Machine-learning estimates, not calculations

{"compound": "tetragonal niobium arsenide (001)/antiperovskite Ti3InN (100) interface", "method": "ML-r²SCAN+rVV10", "W_sep [J/m²]": 3.88}
{"compound": "hexagonal hafnium diboride (10-11)/β′-TaRu (101) interface", "method": "ML-r²SCAN+rVV10", "W_sep [J/m²]": 5.19}
{"compound": "tetragonal PdHg (110)/hexagonal PtSn (10-10) interface", "method": "ML-r²SCAN+rVV10", "W_sep [J/m²]": 1.65}
{"compound": "cubic barium oxide (100)/titanium dioxide (112) (I41/amd) interface", "method": "ML-r²SCAN+rVV10", "W_sep [J/m²]": 0.57}
{"compound": "Pm-3m YPt3(111) on Fm-3m KI(100)", "method": "ML-r²SCAN+rVV10", "remark": "this method failed a lab check: work of separation", "W_sep [J/m²]": 0.71}
{"compound": "orthorhombic indium(I) bromide (110)/rhombohedral praseodymium aluminate (11-20) interface", "method": "ML-r²SCAN+rVV10", "W_sep [J/m²]": 0.64}
{"compound": "tetragonal titanium diantimonide (110)/cubic sodium chloride (100) interface", "method": "ML-r²SCAN+rVV10", "remark": "this method failed a lab check: work of separation", "W_sep [J/m²]": 0.25}
{"compound": "R-3m RbSmO2(0001) on P21/m V2O5(001)", "method": "ML-r²SCAN+rVV10", "W_sep [J/m²]": 1.18}
{"compound": "titanium nitride (001) bonded to olivine-type beryllium aluminate (100)", "method": "ML-r²SCAN+rVV10", "remark": "this method failed a lab check: a work of adhesion's change between two substrates", "W_sep [J/m²]": 1.13}
{"compound": "Fm-3m PbTe(100) on Pnma BeAl2O4(010)", "method": "ML-r²SCAN+rVV10", "W_sep [J/m²]": 0.78}
{"compound": "osmium (0001) bonded to La-terminated X1 oxyorthosilicate-type lanthanum oxyorthosilicate (010)", "method": "ML-r²SCAN+rVV10", "remark": "this method failed a lab check: a work of adhesion's change between two substrates", "W_sep [J/m²]": 1.1}
{"compound": "orthorhombic La2TiO5 (100)/rhombohedral RbLaO2 (10-14) interface", "method": "ML-r²SCAN+rVV10", "W_sep [J/m²]": 1.17}
{"compound": "P63mc MoN(10-10) on P63/mmc Tc(0001)", "method": "ML-r²SCAN+rVV10", "W_sep [J/m²]": 4.14}
{"compound": "iron (110) bonded to tugarinovite-type molybdenum dioxide (010)", "method": "ML-r²SCAN+rVV10", "remark": "this method has passed no lab check, and failed one on pairs that react", "W_sep [J/m²]": 2.37}
{"compound": "Pmmn Cu3Sn(100) on P-3m1 Sb2Te(0001)", "method": "ML-r²SCAN+rVV10", "W_sep [J/m²]": 0.93}
{"compound": "thallium (0001) bonded to fluorite-type lead fluoride (111)", "method": "ML-r²SCAN+rVV10", "remark": "this method failed a lab check: a work of adhesion's change between two substrates", "W_sep [J/m²]": 0.45}
{"compound": "Fm-3m Co2FeAl(100) on Fd-3m Co3O4(100)", "method": "ML-r²SCAN+rVV10", "remark": "this method failed a lab check: work of separation", "W_sep [J/m²]": 3.35}
{"compound": "cubic trivanadium silicide (100)/cubic lithium antimonide (100) interface", "method": "ML-r²SCAN+rVV10", "remark": "this method failed a lab check: work of separation", "W_sep [J/m²]": 1.71}
{"compound": "fcc copper (100)/tetragonal zinc phosphide (001) interface", "method": "ML-r²SCAN+rVV10", "remark": "this method failed a lab check: work of separation", "W_sep [J/m²]": 1.74}
{"compound": "Cmcm LaRh(010) on Fm-3m Li3Sb(100)", "method": "ML-r²SCAN+rVV10", "remark": "this method failed a lab check: work of separation", "W_sep [J/m²]": 1.15}
{"compound": "titanium aluminide (101) bonded to wolframite-type indium tantalate (010)", "method": "ML-r²SCAN+rVV10", "remark": "this method failed a lab check: a work of adhesion's change between two substrates", "W_sep [J/m²]": 2.66}
{"compound": "AlB2-type ytterbium disilicide (11-20)/hexagonal magnesium diboride (10-11) interface", "method": "ML-r²SCAN+rVV10", "W_sep [J/m²]": 1.96}
{"compound": "K(110) on TaN-ended TaN(0001) (ε-TaN structure)", "method": "ML-r²SCAN+rVV10", "remark": "this method has passed no lab check, and failed one on pairs that react", "W_sep [J/m²]": 1.57}
{"compound": "monoclinic gallium oxide (100)/cubic lanthanum phosphide (100) interface", "method": "ML-r²SCAN+rVV10", "W_sep [J/m²]": 0.69}
{"compound": "Pm-3m CsCl(110) on R-3m KSmS2(10-14)", "method": "ML-r²SCAN+rVV10", "W_sep [J/m²]": 0.4}
{"compound": "cubic BaNbO3 (100)/anti-Ruddlesden-Popper Ca4P2O (001) interface", "method": "ML-r²SCAN+rVV10", "remark": "this method failed a lab check: work of separation", "W_sep [J/m²]": 1.19}
{"compound": "tetragonal SrGa4 (112)/B2 TiTc (100) interface", "method": "ML-r²SCAN+rVV10", "W_sep [J/m²]": 3.48}
{"compound": "hexagonal niobium gallium carbide (0001)/hexagonal beryllium oxide (0001)B interface", "method": "ML-r²SCAN+rVV10", "remark": "this method failed a lab check: work of separation", "W_sep [J/m²]": 2.25}
{"compound": "orthorhombic calcium sulfate (001)/tetragonal yttrium phosphate (100) interface", "method": "ML-r²SCAN+rVV10", "W_sep [J/m²]": 0.58}
{"compound": "Fm-3m YH2(111) on Fd-3m Si(111)", "method": "ML-r²SCAN+rVV10", "remark": "this method failed a lab check: work of separation", "W_sep [J/m²]": 2.78}
{"compound": "cubic calcium oxide (100)/wurtz-stannite Cu2CdSiSe4 (110) interface", "method": "ML-r²SCAN+rVV10", "W_sep [J/m²]": 0.45}
{"compound": "tetragonal SrNb4O6 (001)/hexagonal LiPd (0001) interface", "method": "ML-r²SCAN+rVV10", "W_sep [J/m²]": 1.76}